Machine-learning estimates, not calculations

With estimated hybrid DFT (HSE06), we obtain for the W$_{\mathrm{Hf}}$-Ni$_{\mathrm{i}}$ complex in o-hafnia (space group No. 29) (remark: shallow levels aren't counted) an ε(5-/6-) − E$_{v}$ of 5.8 eV.